Q: What does ML-r2SCAN give for Ra2TlSb2F (#132)?
A: The bulk elastic modulus is 34 GPa.

Task: estimate the ML-r2SCAN result for Nd2Mn6Co17Si10Ge (#123).
Answer: bulk elastic modulus 184 GPa